These calculated values have been blurred a little, so none is exact

[approximate HSE06] 4H-SiC, Ti on Si's site next to a vacancy of C: binding energy for Ti_Si(0) + v_C(-2) → Ti_Si–v_C(-2) = 2.77 eV